# Output of a DFT surrogate (not calculations)

formula & functional & remark & tensile modulus [GPa] \\
\hline
amorphous B50La31Al19 oxynitride with 52% N & ML-r²SCAN+rVV10 & a learned potential made the glass & 84 \\
Ni70Ta21Hf9 amorphous alloy (at.%) & ML-r2SCAN & a learned potential made the glass; the modulus is about 15% above a fully relaxed glass's & 138 \\
a-In24Te76 (at.%) & ML-r²SCAN+rVV10 & a learned potential made the glass & 23 \\
a-(Ta2O5)0.25(SiO2)0.375(TiO2)0.375 & ML-r²SCAN+rVV10 & a learned potential made the glass & 83 \\
a-As7Te76Se17 (at.%) & ML-r²SCAN+rVV10 & a learned potential made the glass & 18 \\
a-(HfO2)0.571(Al2O3)0.257(Ta2O5)0.171 & ML-r²SCAN+rVV10 & a learned potential made the glass & 136 \\
amorphous Si58Zr23Ti19 oxide & ML-r²SCAN+rVV10 & a learned potential made the glass & 75 \\
a-(La2O3)0.429(Al2O3)0.357(TiO2)0.214 & ML-r²SCAN+rVV10 & a learned potential made the glass & 93 \\